Estimated by a model fitted to DFT

According to estimated r2SCAN, the +2 state of Cu_int in bulk 2H-WS2 has a migration enthalpy of 0.61 eV.